La5Zn2Sn24Pd9 (Cmmm)
functional: ML-DFT-r2SCAN
ε2^inter(1.25 eV): 38.9